A fitted model's guesses for possibly hypothetical materials (not calculations):

Mg₃MoZr₂ (R3̄m); ML-DFT (r2SCAN); unscreened Drude plasma frequency ħω_p 3.42 eV
Hf₈Ta₉Te₃W₁₆ (P3̄m1); ML-DFT (r2SCAN); unscreened Drude plasma frequency ħω_p 3.19 eV
CPt₆Sc₅ (Immm); ML-DFT (r2SCAN); unscreened Drude plasma frequency ħω_p 4.69 eV
InNZr₂ (Cmcm); ML-DFT (r2SCAN); unscreened Drude plasma frequency ħω_p 3.43 eV
Ir₂MoSn (P4/mmm); ML-DFT (r2SCAN); unscreened Drude plasma frequency ħω_p 4.89 eV
Ru₃Ti₄V₁₅Zr₂ (Pbam); ML-DFT (r2SCAN); unscreened Drude plasma frequency ħω_p 2.88 eV
InPd₄Zn (C2/m); ML-DFT (r2SCAN); unscreened Drude plasma frequency ħω_p 6.70 eV
Ge₅Pt₄ (I4/mmm); ML-DFT (r2SCAN); unscreened Drude plasma frequency ħω_p 4.50 eV
Bi₃CuGa (Cmmm); ML-DFT (r2SCAN); unscreened Drude plasma frequency ħω_p 5.55 eV
Al₂₄Cu₆Fe₂Pd₃Si₃ (I4mm); ML-DFT (r2SCAN); unscreened Drude plasma frequency ħω_p 3.61 eV
SrZn3SnAs2W2 (P-31m); ML-DFT (r2SCAN); unscreened Drude plasma frequency ħω_p 3.07 eV
BaCo2GeSi (I4mm); ML-DFT (r2SCAN); unscreened Drude plasma frequency ħω_p 3.05 eV
Ga₄PtSr₂Zn (Amm2); ML-DFT (r2SCAN); unscreened Drude plasma frequency ħω_p 4.38 eV
Mg₂NiPt₃Rh₂ (P2₁/m); ML-DFT (r2SCAN); unscreened Drude plasma frequency ħω_p 4.58 eV
Zr3Rh2AuAl3 (P-62m); ML-DFT (r2SCAN); unscreened Drude plasma frequency ħω_p 3.23 eV
As₂Sb₉SnY₁₂ (P4̄2m); ML-DFT (r2SCAN); unscreened Drude plasma frequency ħω_p 2.51 eV
BiLa₄Pt₂ (Cmcm); ML-DFT (r2SCAN); unscreened Drude plasma frequency ħω_p 1.96 eV
Ga₅La₂Pt₃ (P4̄m2); ML-DFT (r2SCAN); unscreened Drude plasma frequency ħω_p 3.79 eV
NPt₂Zr₆ (Pbcm); ML-DFT (r2SCAN); unscreened Drude plasma frequency ħω_p 1.92 eV
GaLa₂P₃Rh₄ (P4̄m2); ML-DFT (r2SCAN); unscreened Drude plasma frequency ħω_p 3.51 eV
LaPt₅Ti₂ (Immm); ML-DFT (r2SCAN); unscreened Drude plasma frequency ħω_p 3.25 eV
CoHgNi (Imma); ML-DFT (r2SCAN); unscreened Drude plasma frequency ħω_p 4.58 eV
FePW (P2₁/m); ML-DFT (r2SCAN); unscreened Drude plasma frequency ħω_p 2.17 eV
Ag₂Ba₅N₂ (C2/m); ML-r²SCAN+rVV10; unscreened Drude plasma frequency ħω_p 1.57 eV
AgPt₄Si₃Zr₂ (P4̄m2); ML-DFT (r2SCAN); unscreened Drude plasma frequency ħω_p 3.64 eV
ordered Sr₀.₅Ca₀.₅Pd₂ (F4̄3m); ML-DFT (r2SCAN); unscreened Drude plasma frequency ħω_p 3.36 eV
Ag₄AlMg (Amm2); ML-DFT (r2SCAN); unscreened Drude plasma frequency ħω_p 7.73 eV
Li₂Pd₁₃ (P6̄2c); ML-DFT (r2SCAN); unscreened Drude plasma frequency ħω_p 4.48 eV
Ga₂Ge₅La₂₀PbPd₁₀ (Cmmm); ML-DFT (r2SCAN); unscreened Drude plasma frequency ħω_p 1.94 eV
Zr21Ta2V14Ni3Rh7 (C2/m); ML-DFT (r2SCAN); unscreened Drude plasma frequency ħω_p 2.25 eV
Ga₂Mn₄Y₃ (C2/m); ML-DFT (r2SCAN); unscreened Drude plasma frequency ħω_p 1.93 eV
HfCoCuGa (F-43m); ML-DFT (r2SCAN); unscreened Drude plasma frequency ħω_p 2.64 eV